# ML estimates for materials that may not exist (not first-principles results)

| Formula | Space group | Method | Result |
|---|---|---|---|
| FeK8S16Sb7(111) surface | #2 | ML-r2SCAN+rVV10 | surface formation energy 0.28 J m-2 |
| Fe2Zn5(112) surface | #12 | ML-r2SCAN meta-GGA | surface formation energy 1.19 J m-2 |
| Pd25Sb9 | #147 | ML-r2SCAN meta-GGA | bulk modulus B 152 GPa |
| Mo(110) on LiGaO2(100) (β-NaFeO2 structure) | - | ML-r2SCAN+rVV10 with HSE06 band edges | n-SBH 1.15 eV |